According to ML-r2SCAN, Sn4IrMg (I4/mcm) has a predicted band gap of 0.0 eV.

According to ML-r2SCAN, Sn2Hf3Al2Sc2O16 (C2/m) has a predicted band gap of 3.9 eV.